| Crystal | Space group | Case | Theory | Remark | Result |
|---|---|---|---|---|---|
| IrSn/β-Ga2O3(100) contact | - | - | ML-r2SCAN with HSE06 band edges | this method failed a lab check | Schottky barrier Φn 0.59 eV |
| MnGeTe2 | #166 | Te_Ge center | ML-r2SCAN+rVV10 with HSE06 band edges | further charges may be stable | (+1/0) donor level above the valence band 0.16 eV |
| NH4(HF)3F | #161 | (12-32) surface | ML-r2SCAN+rVV10 | - | ionization energy 8.92 eV |
| Cd3GeBr2 | #12 | - | ML-HSE06 | - | heat of formation -0.41 eV per atom |
| Rb10Sn2P3N3 | #14 | temperature: 300 | ML-r2SCAN+rVV10 | - | isotope-pure κph at room temperature, averaged over directions (BTE, r2SCAN) 0.42 W/m-K |
| Ta9W12SnBi | #99 | - | ML-r2SCAN | - | ħω_p 3.66 eV |
| Y2MgAs2Te | P4/nmm | (001) surface | ML-r2SCAN+rVV10 | - | surface energy 0.34 J m⁻² |
| Cd4ZnS5 | #160 | Co_Zn center | ML-r2SCAN with HSE06 band edges | further charges may be stable | (+1/0) donor level above the valence band 0.24 eV |
| Sc2InN | P63/mmc | N migration by the vacancy mechanism, path: the easiest | ML-r2SCAN on a learned potential's paths | - | diffusion energy barrier 3.12 eV |
| Cr2F5 | C2/c | at 300 K | ML-r2SCAN+U | - | monoisotopic lattice thermal conductivity 4.0 W/m-K |
| Tb2CdGe2 | P4/mbm | (301) surface | ML-r2SCAN | - | surface energy 1.21 J m⁻² |
| non-crystalline S-Ge-Te (14 at.% Ge and 13 at.% Te, balance S) | - | - | ML-HSE06 | a learned potential made the glass | estimated Eg (without band tails) 2.44 eV |
| PdBi2 contact to single-layer ZrS3 | - | - | ML-r2SCAN+rVV10 with HSE06 band edges | this method failed a lab check | Schottky barrier Φn 0.06 eV |
| PaNiAl | #38 | (100) surface | ML-RPBE | - | RPBE adsorption energy of S -2.54 eV |
| La2Lu6Zn18GaGe7 | #156 | - | ML-PBEsol | - | estimated E_gap 0.00 eV |
| LiAlO2(100) (γ-LiAlO2 structure) covered by TiN(001) | - | - | ML-r2SCAN+rVV10 with HSE06 band edges | - | Schottky barrier Φn 1.45 eV |
| non-crystalline Te-Ge-S (29 at.% Ge and 7 at.% S, balance Te) | - | - | ML-r2SCAN+rVV10 | a learned potential made the glass | material density 5.20 g/cm^3 |
| (Ge,Sc)Ox-inserted amorphous SiO2/HfO2 (inserted cations: 75% Ge, 25% Sc) | - | - | ML-r2SCAN | a learned potential made the glass; this method failed a lab check; the HfO2 is largely crystalline | threshold voltage shift ΔVth -0.074 V |
| SrBaCuSe3 | #62 | - | ML-GW (G0W0 from r2SCAN) | - | estimated E_gap 0.70 eV |
| RuGeO3 | #6 | - | ML-HSE06 | - | optical dielectric constant 6.33 |
| Pbam Bi2Al4O9(010) deposited on Pbca HfO2(001) | - | - | ML-r2SCAN+rVV10 with HSE06 band edges | - | valence band discontinuity ΔEv (positive if higher in the film) 0.89 eV |
| Mg5ZnO6 | C2/m | Li on Mg's site | ML-HSE06 | further charges may be stable | (0/-1) acceptor level above the valence band 0.35 eV |
| ScMg2Ga | P4/mmm | (110) surface | ML-r2SCAN | - | surface energy 1.06 J m⁻² |
| Fm-3m Pt(100)/Cmcm NaAlF4(010) contact | - | - | ML-r2SCAN+rVV10 with HSE06 band edges | this method failed a lab check | Schottky barrier Φn 4.39 eV |